Predictions of a model fitted to DFT

| Compound | Space group | Functional | Remark | Estimated band gap Eg [eV] |
|---|---|---|---|---|
| Er₄Ba₅ | C2/m, No. 12 | ML-DFT-HSE06 | 4f levels left out | 0.00 |
| Ca₂Sn | Pnma, No. 62 | ML-DFT-HSE06 | - | 0.41 |
| CuCdAlS3 | Cm | an ML model of an optimally tuned hybrid with spin-orbit coupling | - | 2.34 |
| ZrTl6Tc2Br8Cl4F6 | C2/c | ML-DFT-HSE06 | - | 2.66 |